At the ML-r2SCAN+rVV10 level, CuGa4AlTe8 (P-42m, No. 111) shows a density of states effective mass of holes of 1.68 m_0.
At the ML-r2SCAN+rVV10 level, C9H20N4 (Cmc21) shows a density of states effective mass of holes of 8.6 m_0.
According to ML-r2SCAN+rVV10, Sr3AcAs2N (Pmmn, No. 59) has a density of states effective mass of holes of 0.89 m_0.
At the ML-r²SCAN level, Si3P4 (P-43m, No. 215) shows a density of states effective mass of holes of 2.31 m_0.